Surrogate-model predictions

{"formula": "monoclinic hafnium oxide", "case": "K_{Hf}–Na_{i}", "xc": "ML-predicted HSE06", "remark": "shallow levels aren't counted", "transition level above valence band (0/-2) [eV]": 1.61}
{"formula": "4H-SiC", "sg": "P63mc", "case": "Li on Si's site next to interstitial Cu", "xc": "estimated HSE06", "remark": "shallow levels aren't counted", "transition level above valence band (+1/0) [eV]": 0.15}
{"formula": "alpha-quartz SiO2", "sg": "P3221", "case": "Li on Si's site next to interstitial Na", "xc": "ML-predicted HSE06", "remark": "shallow levels aren't counted", "transition level above valence band (-1/-2) [eV]": 3.76}
{"formula": "alpha-alumina", "case": "Fe_{Al}–Si_{Al}", "xc": "ML-predicted HSE06", "remark": "shallow levels aren't counted", "transition level above valence band (+1/0) [eV]": 3.72}
{"formula": "ordered Hf0.5Zr0.5O2", "sg": "Pc", "case": "B_{Zr}–Sr_{Zr}, long-range-ordered alloy", "xc": "estimated HSE06", "remark": "shallow levels aren't counted", "transition level above valence band (0/-1) [eV]": 1.03}